| formula | functional | remark | result |
|---|---|---|---|
| amorphous Sb67Al33 oxynitride with 39% N | ML-r2SCAN | a learned potential made the glass | predicted gap with tail states 2.03 eV |
| amorphous Si-La-Ti-O-N (cation ratio Si:La:Ti = 63:29:8, N/(N+O) = 0.35) | ML-r2SCAN | a learned potential made the glass | predicted gap with tail states 2.46 eV |
| amorphous Ga–Sb–Te–S (8 at.% Ga, 22 at.% Sb, 21 at.% Te and 49 at.% S) | ML-HSE06 | a learned potential made the glass | predicted gap without tail states 1.56 eV |
| amorphous SiScTiOx (Si:Sc:Ti = 73:23:4) | ML-r2SCAN | a learned potential made the glass | predicted gap with tail states 3.82 eV |
| amorphous La-O-N (N/(N+O) = 0.14) | ML-HSE06 | a learned potential made the glass | predicted gap with tail states 3.34 eV |
| amorphous Sb60Ta40 oxide | ML-HSE06 | a learned potential made the glass | predicted gap with tail states 3.93 eV |
| amorphous AlScSiOx (Al:Sc:Si = 42:35:23) | ML-HSE06 | a learned potential made the glass | predicted gap with tail states 5.47 eV |
| amorphous Sb33S59Se8 | ML-HSE06 | a learned potential made the glass | predicted gap without tail states 1.86 eV |
| amorphous SiScLaOx (Si:Sc:La = 74:17:9) | ML-r2SCAN | a learned potential made the glass | predicted gap with tail states 4.42 eV |
| amorphous SiS (atomic ratio Si:S = 25:75) | ML-HSE06 | a learned potential made the glass | predicted gap without tail states 3.76 eV |
| amorphous Mg50Si37Ta9La4 oxide | ML-r2SCAN | a learned potential made the glass | predicted gap with tail states 4.22 eV |
| amorphous Si-Y-Al-O-N (cation ratio Si:Y:Al = 82:11:7, N/(N+O) = 0.14) | ML-r2SCAN | a learned potential made the glass | predicted gap with tail states 3.94 eV |
| amorphous Si60La26Al8Ta6 oxide | ML-r2SCAN | a learned potential made the glass | predicted gap with tail states 4.38 eV |
| amorphous Al48Si36La16 oxynitride with 12% N | ML-r2SCAN | a learned potential made the glass | predicted gap with tail states 3.55 eV |
| amorphous As69Ta23Al8 oxynitride with 11% N | ML-r2SCAN | a learned potential made the glass | predicted gap with tail states 2.84 eV |
| amorphous Si-La-Zr-O-N (cation ratio Si:La:Zr = 70:26:4, N/(N+O) = 0.2) | ML-HSE06 | a learned potential made the glass | predicted gap with tail states 4.54 eV |